Within ML-r²SCAN+D3, a-Se26Sb27Si47 (remark: a learned potential made the glass) is found to have a formation energy of -0.08 eV/atom.